1. junction between In0.0625Al0.1875Ga0.75N and In0.0625Al0.6875Ga0.25N, pseudomorphic on Al0.4375Ga0.5625N(0001): ML-HSE06 + spin-orbit coupling (remark: this method failed a lab check) ΔE_c (In0.0625Al0.6875Ga0.25N relative to In0.0625Al0.1875Ga0.75N) 0.59 eV
2. RuAl(110) on SnO2(100) (rutile structure): ML-r²SCAN+rVV10 (remark: this method failed a lab check) work of separation 2.40 J/m2
3. tetragonal Mg10RhBi4 [I4/m]: ML-r²SCAN+rVV10 shear modulus G 18.8 GPa
4. a-SiO2/a-HfO2 (oxide layer: 75% Ge + 25% Nb): ML-r2SCAN meta-GGA (remark: a learned potential made the glass; this method failed a lab check; the HfO2 is largely crystalline) ΔV_th -0.105 V
5. junction between In0.875Al0.125As0.1875P0.8125 and Zn0.9375Mg0.0625Se, pseudomorphic on AlP0.3125Sb0.6875(110): ML-HSE06 + spin-orbit coupling (remark: this method failed a lab check) ΔE_c (Zn0.9375Mg0.0625Se relative to In0.875Al0.125As0.1875P0.8125) 0.08 eV
6. Ti5Ga [P63/mmc]: ML-r2SCAN meta-GGA electron-phonon resistivity at 300 K 96 μΩ cm
7. MgAg3Sn [R-3m], (0001) surface: ML-r²SCAN+rVV10 work function Φ 4.50 eV
8. cubic Sr2HoTaO6 [Fm-3m], zirconium on the holmium site: ML-HSE06 hybrid DFT (remark: further charges may be stable; 4f levels left out) (+/0) defect level above the top of the valence band 4.97 eV
9. Pt3Te4 on Ge(001): ML-r²SCAN with HSE06 band edges (remark: this method failed a lab check) electron barrier height 0.70 eV
10. Ag3In on GaAs(110): ML-r²SCAN with HSE06 band edges (remark: this method failed a lab check) electron barrier height 0.82 eV
11. TiO2 (110) [P4_2/mnm]/β-BiF3 (010) heterostructure: ML-r²SCAN+rVV10 with HSE06 band edges ΔE_v (TiO2 relative to BiF3) 1.65 eV
12. monoclinic Sr2LaTaO6 [P2_1/c], (010) facet, from the bulk band edges: ML-r2SCAN meta-GGA ionisation energy 5.82 eV
13. AlAg on amorphous ZrO2: ML-r2SCAN meta-GGA (remark: a learned potential made the glass; this method failed a lab check) eWF 3.69 eV
14. NiGe (111) (MnP type)/Re (0001) interface: ML-r²SCAN+rVV10 (remark: this method failed a lab check) work of separation 3.70 J/m2
15. CaCo2(PO4)2 [P1]: ML-r²SCAN+U (remark: without LO-TO splitting) maximum zone-center phonon frequency (no LO-TO splitting) 1148 cm⁻¹
16. amorphous Zr0.56B0.44O1.32N0.31: ML-r²SCAN+rVV10 (remark: a learned potential made the glass) formation energy per atom (E_form) -2.81 eV atom⁻¹